Machine-learning estimates, not calculations

* zinc-blende GaAs (F-43m), interstitial Co next to interstitial F: estimated hybrid DFT (HSE06) association energy (positive if bound) for neutral pair from neutral constituents 1.79 eV
* baddeleyite (zirconium(IV) oxide), oxygen-on-zirconium antisite neighboring lanthanum incorporated on the zirconium sublattice: ML-hybrid DFT (HSE06) association energy (positive if bound) for La_{Zr} (q = -1) + O_{Zr} (q = 0) -> (La_{Zr}-O_{Zr}) (q = -1) 0.89 eV
* 2H-WS2 (P63/mmc), Cl on S's site next to interstitial Ni: ML-hybrid DFT (HSE06) association energy (positive if bound) for Cl_{S} (q = 0) + Niᵢ (q = 0) -> (Cl_{S}-Niᵢ) (q = 0) 0.08 eV
* anatase titanium(IV) oxide, titanium vacancy neighboring bromine incorporated on the oxygen sublattice: surrogate hybrid DFT (HSE06) association energy (positive if bound) for neutral pair from neutral constituents 3.17 eV
* wurtzite zinc monoxide, selenium incorporated on the oxygen sublattice neighboring beryllium incorporated on the zinc sublattice: surrogate hybrid DFT (HSE06) association energy (positive if bound) for Be_{Zn} (q = +1) + Se_{O} (q = +2) + h⁺ -> (Be_{Zn}-Se_{O}) (q = +4) 0.82 eV
* cubic BAs (F-43m), Mg on B's site next to interstitial Fe: ML-predicted hybrid DFT (HSE06) association energy (positive if bound) for n-type limit, E_F = E_c 0.32 eV
* rhombohedral lanthanum aluminium oxide (R-3c), carbon interstitial neighboring strontium incorporated on the aluminum sublattice: ML-estimated hybrid DFT (HSE06) association energy (positive if bound) for Sr_{Al} (q = -1) + Cᵢ (q = -2) -> (Sr_{Al}-Cᵢ) (q = -3) 0.07 eV
* 3C-SiC (F-43m), S on C's site next to interstitial H: ML-predicted hybrid DFT (HSE06) association energy (positive if bound) for p-type limit, E_F = E_v -0.88 eV
* sphalerite zinc monoselenide, tin incorporated on the zinc sublattice neighboring calcium incorporated on the zinc sublattice: ML-hybrid DFT (HSE06) association energy (positive if bound) for neutral pair from neutral constituents 0.13 eV
* zinc-blende ZnTe, chromium interstitial neighboring nitrogen incorporated on the tellurium sublattice: ML-predicted hybrid DFT (HSE06) association energy (positive if bound) for N_{Te} (q = -1) + Crᵢ (q = 0) -> (N_{Te}-Crᵢ) (q = -1) 0.33 eV
* wurtzite GaN (P63mc), Be on Ga's site next to Zr on Ga's site: ML-hybrid DFT (HSE06) association energy (positive if bound) for neutral pair from neutral constituents 3.39 eV
* diamond cubic elemental silicon, chromium interstitial neighboring a substitutional palladium atom: ML-predicted hybrid DFT (HSE06) association energy (positive if bound) for neutral pair from neutral constituents 1.64 eV